tetragonal Ni5Pd4Rh6 in P4_12_12 was studied in ML-DFT-r2SCAN, where its formation energy with spin-orbit coupling equals 0.04 eV/atom.
tetragonal GeHfSe4 in I4_1/a was studied in ML-DFT-r2SCAN, where its formation energy with spin-orbit coupling equals -0.84 eV/atom.
Within ML-DFT-r2SCAN, orthorhombic GdH4Zr in Cmmm is found to have a formation energy with spin-orbit coupling of -0.63 eV/atom.
Within ML-DFT-r2SCAN, trigonal Hf7In2N4NbTl2 in P3m1 is found to have a formation energy with spin-orbit coupling of -1.01 eV/atom.
Within ML-r2SCAN+U, CaFeAtO6 in P312 is found to have a formation energy with spin-orbit coupling of -1.38 eV/atom.
triclinic BiBr2H4LuO4 in P1 was studied in ML-r2SCAN+rVV10, where its formation energy with spin-orbit coupling equals -1.61 eV/atom.
tetragonal Cu9Pa2Rh6Ta3 in P4/mmm was studied in ML-DFT-r2SCAN, where its formation energy with spin-orbit coupling equals -0.30 eV/atom.
orthorhombic Fe4Ga5MnZn12 in Pmm2 was studied in ML-DFT-r2SCAN, where its formation energy with spin-orbit coupling equals -0.02 eV/atom.